Surrogate-model predictions

Q: What does surrogate r2SCAN+rVV10 give for anti-Ruddlesden–Popper Ca4Bi2O (001)/cubic GaN (110)?
A: The work per unit area to separate the interface into two free surfaces is 1.54 J m-2.

Q: What does surrogate r2SCAN+rVV10 give for antifluorite Rh2P (111)/hexagonal BN (0001) (remark: this method failed a lab check: work of separation)?
A: The work per unit area to separate the interface into two free surfaces is 0.36 J m-2.

Task: estimate the surrogate r2SCAN+rVV10 result for R-3m Pt2Te3(0001) on P63/mmc BN(0001) (remark: this method failed a lab check: work of separation).
Answer: work per unit area to separate the interface into two free surfaces 0.28 J m-2

Task: estimate the surrogate r2SCAN+rVV10 result for monoclinic Ir4Si5 (001)/tetragonal Zr5Te4 (100).
Answer: work per unit area to separate the interface into two free surfaces 1.36 J m-2